Output of a DFT surrogate for possibly hypothetical materials (not first-principles results):

ML-r2SCAN+rVV10 predicts that a-Nb0.7Zr0.16Ge0.14O2.35 (remark: a learned potential made the glass) has a density (d) of 4.36 g/cm³. ML-r2SCAN+rVV10 predicts that Zn4Te3Se(114) in #115 has an ionisation energy of 5.54 eV. ML-r2SCAN predicts that Sn3Ge3Ir4(010) in #58 has a surface energy σ of 1.36 J m-2. ML-r2SCAN gives the N–S antisite pair in Ag3NTeS3 in #161 (charge: 0) an energy required to interchange two atoms on nearby lattice sites of 2.52 eV.